Estimated by a model fitted to DFT

compound & symmetry & case & functional & remark & result \\
\hline
baddeleyite-type HfO2 & - & Nb on Hf's site next to Se on O's site & estimated HSE06 & shallow levels aren't counted & location of ε(+5/+3) above the valence band edge 0.96 eV \\
SiC & P63mc & Cd_C bound to a nearest-neighbour C vacancy with charge -1, 4H & surrogate HSE06 & - & activation energy for migration 4.62 eV \\